Machine-learning estimates, not calculations

With ML-estimated r2SCAN+rVV10, we obtain for the ErSb(100)/LaSeF(0001) interface (remark: this method failed a lab check: work of separation) a work of separation of 0.9 J/m^2.
With ML-estimated r2SCAN+rVV10, we obtain for the ScB12(110)/Au(111) interface a work of separation of 2.7 J/m^2.
With ML-estimated r2SCAN+rVV10, we obtain for the Co2AlSi2(0001)/Pt(100) interface a work of separation of 4.6 J/m^2.
Calculations on the ZrB12(111)/AlSb(110) interface with ML-estimated r2SCAN+rVV10 (remark: this method failed a lab check: work of separation) yield a work of separation of 1.8 J/m^2.
With ML-estimated r2SCAN+rVV10, we obtain for the V2B3(010)/Li3Sb(100) interface (remark: this method failed a lab check: work of separation) a work of separation of 2.1 J/m^2.
With ML-estimated r2SCAN+rVV10, we obtain for the Ni3Si(100)/AlInAs2(100) [zincblende (110)] interface (remark: this method failed a lab check: work of separation) a work of separation of 3.1 J/m^2.
Calculations on Pm-3n Nb3Ge(111) on Pm-3n Nb3Sn(100) with ML-estimated r2SCAN+rVV10 yield a work of separation of 4.1 J/m^2.
With ML-estimated r2SCAN+rVV10, we obtain for the Cr2AlC(0001)/hexagonal Co(10-11) interface a work of separation of 5.6 J/m^2.
With ML-estimated r2SCAN+rVV10, we obtain for the tetragonal YSi2(001)/SrHfO3(010) interface (remark: this method failed a lab check: work of separation) a work of separation of 1.3 J/m^2.
With ML-estimated r2SCAN+rVV10, we obtain for the Pd(111)/PbTe(100) interface (remark: this method failed a lab check: work of separation) a work of separation of 2 J/m^2.
With ML-estimated r2SCAN+rVV10, we obtain for the NiCl2(0001)/PtS(101) interface a work of separation of 0.2 J/m^2.
Calculations on the PaN(100)/Fe2O3(10-11) interface with ML-estimated r2SCAN+rVV10 (remark: this method failed a lab check: work of separation) yield a work of separation of 3.4 J/m^2.
With ML-estimated r2SCAN+rVV10, we obtain for the Nb(110)/hexagonal NbN(10-10) interface a work of separation of 4.1 J/m^2.
Calculations on the PtS2(0001)/ZnSnSb2(101) interface with ML-estimated r2SCAN+rVV10 yield a work of separation of 0.4 J/m^2.
Calculations on the Mo2C(111)/BaNiF6(10-10) interface with ML-estimated r2SCAN+rVV10 (remark: this method failed a lab check: work of separation) yield a work of separation of 2.8 J/m^2.
Calculations on the Li2Te(110)/cubic ZnS(110) interface with ML-estimated r2SCAN+rVV10 yield a work of separation of 0.4 J/m^2.